A fitted model's guesses for materials that may not exist (not first-principles results).

With ML-r2SCAN+U, we obtain for MnTiWO6 (space group P-31c, trigonal) an E(VB) − E(VB−1) in the spin channel of the valence-band maximum of 0.003 eV.
Calculations on PbThCl6 (space group R-3) with ML-r2SCAN+rVV10 yield a hole density-of-states effective mass of 2.00 m_e.
Calculations on Fd-3m TiW(110) [bcc (110)] on R-3m KErO2(10-14) with ML-r2SCAN+rVV10 yield a shortest distance across the interface of 1.99 Å.
Calculations on Fr3MoF8 (space group I-42m, tetragonal) with ML-r2SCAN+U yield a me* (∥ ab) of 3.7 m_e.
With ML-r2SCAN and r2SCAN+rVV10, we obtain for Tl3Al5As8 (space group P-4, tetragonal) a highest polar LO phonon frequency of 387 cm-1.
Calculations on Ti3Nb3Cu3SiGe11 (space group R3m) with ML-DFT (r2SCAN) yield a luminous transmittance of a 10 nm thick film of 16.9 %.
Calculations on FeTi12Mg3 (space group P4/mmm, tetragonal) with ML-DFT (r2SCAN) yield a ferromagnetic stabilization energy relative to the lowest competing magnetic order of -7 meV per magnetic atom.
With ML-DFT (r2SCAN), we obtain for ZrScTa2Ti4 (space group Pmm2, orthorhombic) an Im(ε) at 633 nm of 23.1.